ML-RPBE predicts that the (001) facet of Sn₂V [Fddd] has a COOH adsorption energy (RPBE) of -0.8 eV.

ML-r2SCAN gives the (101̄2) facet of B₃Mo₂Ti₂ [P6̄m2] a *COOH adsorption energy ΔE from r2SCAN of -2.7 eV.

ML-RPBE gives the (001) facet of Al₇Co₂Ga₃Zr₂ [I4mm] a DFT-RPBE adsorption energy E_ads of H of -0.2 eV.

ML-r2SCAN gives the (102) facet of La₄Nb₃O₁₆V [P4̄] a *NH₃ adsorption energy ΔE from r2SCAN of -1.3 eV.

an ML model of the study of adsorption in HSE06 (starting from r2SCAN+rVV10's structures) gives the (211) surface of ZrGeNi [Imma] a S adsorption energy (HSE06) of -2.7 eV.

an ML model of the study of adsorption in HSE06+D4 (starting from r2SCAN's structures) gives the (011̄) facet of BaSiTi [P1] an adsorption energy E_ads of CO calculated using HSE06 with the D4 dispersion correction of -2.3 eV.

ML-RPBE predicts that the (001) facet of In₇MnNb₇Ni₉Se₂₄ [C222] has an OH adsorption energy (RPBE) of 0.2 eV.

an ML model of the study of adsorption in HSE06 (starting from r2SCAN's structures) gives the (121) facet of Al₃Bi₇Mg₆Y₂ [Pm] an E_ads of NH₃ (HSE06) of -1.0 eV.

an ML model of the study of adsorption in HSE06 (starting from r2SCAN's structures) gives the (100) surface of CuPdTe3 [P21/m] a H adsorption energy (HSE06) of 0.3 eV.

an ML model of the study of adsorption in HSE06 (starting from r2SCAN's structures) gives the (112̄4) facet of C₂PTi₃ [P6₃/mmc] an E_ads of OH (HSE06) of -1.5 eV.

ML-RPBE gives the (321) surface of La4PdAl12 [Im-3m] an OH adsorption energy (RPBE) of -1.6 eV.

an ML model of the study of adsorption in HSE06+D4 (starting from r2SCAN's structures) gives the (111) surface of FeCoIrZn [F-43m] a nitrogen adsorption energy E_ads at the HSE06-D4 level of -0.5 eV.

ML-RPBE gives the (101) facet of CoPt₃Y₄ [Pmm2] an OH adsorption energy (RPBE) of -1.8 eV.

ML-RPBE gives the (111) surface of Mo3Ni3N [Fd-3m] a DFT-RPBE adsorption energy E_ads of H of -0.7 eV.

an ML model of the study of adsorption in HSE06+D4 (starting from r2SCAN+rVV10's structures) predicts that the (131) facet of AuCu₅ [Cmmm] has a hydrogen adsorption energy E_ads at the HSE06-D4 level of -0.3 eV.

ML-BEEF-vdW, on RPBE's structures gives the (010) facet of Be₂Ni₂Pd [Cmmm] an adsorption energy ΔE_ads of CO calculated with the BEEF-vdW functional of -1.2 eV.